Surrogate-model predictions

{"formula": "hexagonal La2O3", "sg": "P-3m1", "case": "C_O-Y_La complex", "xc": "ML-estimated HSE06", "remark": "shallow levels aren't counted", "transition level below conduction band (+2/0) [eV]": 2.23}
{"formula": "wurtzite AlN", "case": "complex of an I_N substitution and a V_N vacancy", "xc": "ML-predicted HSE06", "remark": "shallow levels aren't counted", "transition level below conduction band (+3/+2) [eV]": 2.74}
{"formula": "bulk 2H-WSe2", "case": "V_W-C_i pair", "xc": "ML-estimated HSE06", "complex binding energy for total charge 0 [eV]": 3.14}
{"formula": "alpha-quartz SiO2", "case": "substitutional Sn on the Si sublattice beside a Lu_Si substitution", "xc": "ML-predicted HSE06", "remark": "shallow levels aren't counted", "-1/-2 level, VBM-referenced [eV]": 7.09}
{"formula": "HfZrO4", "sg": "Pc", "case": "complex of substitutional Li on the Hf sublattice and a Li atom at an interstitial site, an ordered alloy", "xc": "surrogate HSE06", "energy released by the reaction Li_Hf(-1) + Li_i(+1) → Li_Hf–Li_i(0) [eV]": 1.08}
{"formula": "zinc-blende ZnSe", "case": "single Ca atom replacing Zn immediately neighbouring N at an interstitial site", "xc": "ML-estimated HSE06", "association energy for Ca_Zn(0) + N_i(-1) → Ca_Zn–N_i(-1) [eV]": 0.29}
{"formula": "wurtzite GaN", "case": "Mn on the Ga sublattice directly beside a single C interstitial", "xc": "estimated HSE06", "remark": "shallow levels aren't counted", "+1/0 ionization level above the VBM [eV]": 1.35}
{"formula": "orthorhombic Si2N2O", "case": "nearest-neighbor pair of a F interstitial and W replacing a Si atom", "xc": "ML-predicted HSE06", "neutral complex dissociation energy [eV]": 3.51}
{"formula": "wurtzite BeO", "case": "I-on-O substitution and Ga on the O sublattice side by side", "xc": "ML-HSE06", "complex binding energy for total charge -1 [eV]": 2.17}
{"formula": "wurtzite ZnO", "case": "P atom occupying an O site paired with Re in place of one Zn atom", "xc": "estimated HSE06", "remark": "shallow levels aren't counted", "+2/+1 level, VBM-referenced [eV]": 1.7}
{"formula": "zinc-blende ZnTe", "case": "1NN complex of a single Cu interstitial with an interstitial Cl atom", "xc": "ML-HSE06", "binding energy (Fermi level at mid-gap) [eV]": 0.64}
{"formula": "Si", "case": "complex of a substitutional Au impurity and a substitutional vanadium impurity", "xc": "ML-HSE06", "remark": "shallow levels aren't counted", "donor level (0/+1) above Ev [eV]": 0.08}
{"formula": "bixbyite In2O3", "sg": "Ia-3", "case": "1NN complex of Li at an interstitial site with Si on the O sublattice", "xc": "ML-estimated HSE06", "binding energy for E_F pinned at the host's own trapped hole's level [eV]": -2.69}
{"formula": "tetragonal ZrO2", "case": "Sn(i)(+4)", "xc": "ML-r2SCAN", "diffusion barrier [eV]": 2.62}
{"formula": "cubic CaF2", "case": "Mo on Ca's site next to interstitial Co", "xc": "ML-estimated HSE06", "binding energy (attraction positive) for Mo_Ca(0) + Co_i(0) → Mo_Ca–Co_i(0) [eV]": 1.17}
{"formula": "zinc-blende GaP", "sg": "F-43m", "case": "Be substituting for Ga paired with F in place of one P atom", "xc": "estimated HSE06", "remark": "shallow levels aren't counted", "+1/0 ionization level above the VBM [eV]": 1.42}
{"formula": "crystalline InGaZnO4, with Ga and Zn ordered in rows", "case": "complex of substitutional Ag on the Zn site and a vacancy left by a missing In atom at nearest-neighbour separation", "xc": "ML-predicted HSE06", "binding energy associated with Ag_Zn(0) + v_In(0) → Ag_Zn–v_In(0) [eV]": 0.81}
{"formula": "C-type Sc2O3", "case": "V_Sc vacancy paired with a scandium vacancy", "xc": "ML-HSE06", "remark": "shallow levels aren't counted", "ε(0/-2) measured down from the conduction band edge [eV]": 3.88}
{"formula": "4H-SiC", "sg": "P63mc", "case": "Cu_Si-O_C pair", "xc": "ML-HSE06", "reaction energy gain for Cu_Si(-2) + O_C(+1) → Cu_Si–O_C(-1) [eV]": 3.88}
{"formula": "Y3Al5O12", "case": "interstitial Se atoms, q = +2, garnet", "xc": "surrogate HSE06", "migration barrier [eV]": 1.19}
{"formula": "HfO2", "sg": "P21/c", "case": "N(i)(-1), monoclinic", "xc": "ML-estimated r2SCAN", "migration barrier [eV]": 1.85}
{"formula": "Au", "case": "vacancy-mediated S_Au (V_Au partner), fcc", "xc": "ML-estimated r2SCAN", "diffusion barrier [eV]": 0.26}
{"formula": "bulk 2H-MoS2", "case": "interstitial Sc atom in the +3 charge state", "xc": "ML-estimated r2SCAN", "migration barrier [eV]": 1.32}
{"formula": "beta-Si3N4", "sg": "P63/m", "case": "1NN complex of a single Re atom replacing Si with Si at an interstitial site", "xc": "estimated HSE06", "binding energy of the pair in charge state +3 [eV]": -0.76}
{"formula": "C", "case": "K on the C site paired with a C vacancy in the +1 charge state, diamond-cubic", "xc": "ML-estimated HSE06", "migration barrier [eV]": 8.27}
{"formula": "zinc-blende BAs", "case": "single Sc atom replacing B and the H_i defect side by side", "xc": "ML-estimated HSE06", "charge-neutral pair binding energy [eV]": 0.37}
{"formula": "tungstenite (WS2)", "sg": "P63/mmc", "case": "P on W's site next to interstitial Fe", "xc": "ML-estimated HSE06", "binding energy (positive if they attract) (Fermi level at the conduction band's bottom) [eV]": 0.58}
{"formula": "zinc-blende GaSb", "sg": "F-43m", "case": "W in place of one Ga atom beside N at a Sb site", "xc": "surrogate HSE06", "binding energy of the complex formed via N_Sb(0) + W_Ga(0) → N_Sb–W_Ga(0) [eV]": 0.47}
{"formula": "HfSiO4", "sg": "I41/amd", "case": "As_Hf-Lu_Hf pair", "xc": "estimated HSE06", "remark": "shallow levels aren't counted", "thermodynamic 0/-2 level above the valence band [eV]": 3.95}
{"formula": "MgO", "sg": "Fm-3m", "case": "Cd on Mg's site next to F on O's site", "xc": "ML-predicted HSE06", "remark": "shallow levels aren't counted", "transition level for 0/-1 relative to the VBM [eV]": 6.29}
{"formula": "β-Ga2O3", "case": "nearest-neighbour pair of In substituting for Ga and Ba on the Ga sublattice", "xc": "ML-predicted HSE06", "binding energy evaluated at the conduction band's bottom [eV]": 0}
{"formula": "Cu2O", "sg": "Pn-3m", "case": "Ga on Cu's site next to Si on O's site", "xc": "estimated HSE06", "pair binding energy for a Fermi level at the conduction band's bottom [eV]": 0.36}